Estimates, from a fitted model

# ML-estimated energy gap [electronvolts]; ML-estimated Debye temperature [kelvin]
Pb0.4Ca0.3Sr0.3W0.5Mo0.5O4 3.60 293
LaAl₂Se₃ 1.94 246
Si₀.₉₇P₀.₀₃ 1.12 596
YbHoZr₂S₂O₅ 2.43 390
MgS₀.₉₆F₀.₀₄ 5.44 534
F-43m Ga2S2Se 2.69 275
CrAu₂(PbO₂)₆ 1.73 189
Ti₀.₀₅₇Zn₁.₀₂Cu₂.₀₆Si₀.₄₁Ge₀.₅₁₃Se₄ 1.56 266
TlBi₀.₀₉Sb₀.₉₁Te₂ 0.22 162
orthorhombic SrSc₂Te₄ (Pnma) 1.02 214
LiZn₀.₉₆Cd₀.₀₄Sb 0.98 288
KAs5S8 2.18 201
As₁.₉₉Tb₀.₀₁O₂S 3.10 222
LuSc₀.₉₄In₀.₀₆Fe₂O₆ 1.85 506
Mn₀.₉₅Cu₀.₀₅O₂ 1.18 618
Cu2Mo3O8 0.56 466
CsNd₂AgSe₄ 1.75 193
GeSbS₃ 1.91 219
KLiCdO₂ 3.18 368
Rb₂BeSiO₄ 6.53 418
Rb₂Te₀.₈Se₀.₂Cl₆ 2.48 163
ErFe₀.₉₅La₀.₀₅O₃ 2.11 480
Nb₀.₀₆Ta₈.₉₄Pb₁₂O₂₀F₂₉ 4.20 230
K2NaSbCl6 3.21 195
BaSiS3 4.06 238
CuBi0.3Ga0.7Te2 0.70 194
Bi3BTeS9 1.24 184
KRh(SO4)2 2.55 367
Sn0.95Ge0.05Se2 1.20 179
LiLuO₂ 6.21 409
Rb3LiMo2O8 4.58 233
Al₁.₇Sc₀.₃O₃ 7.23 873